Estimated by a model fitted to DFT

Within surrogate r2SCAN+rVV10, RbLaO2(10-14) (R-3m) deposited on NaTmS2(10-14) (R-3m) is found to have a work of interfacial separation of 1.2 J m-2.